{"formula": "Al0.0625Ga0.9375N/In0.0625Al0.3125Ga0.625N on GaN(10−10)", "xc": "ML-HSE06 + SOC", "remark": "this method failed a lab check", "hole barrier from Al₀.₀₆₂₅Ga₀.₉₃₇₅N into In₀.₀₆₂₅Al₀.₃₁₂₅Ga₀.₆₂₅N [eV]": 0.09}
{"formula": "La4SiN2", "sg": "R-3m", "xc": "ML-r2SCAN+rVV10", "shear modulus μ [GPa]": 18.9}
{"formula": "USe₂(SeH)₂", "sg": "No. 61", "xc": "ML-r2SCAN+rVV10", "shear modulus μ [GPa]": 9.6}
{"formula": "LiMoO₄", "sg": "No. 147", "xc": "ML-r2SCAN+U+rVV10", "predicted E_gap [eV]": 3.27}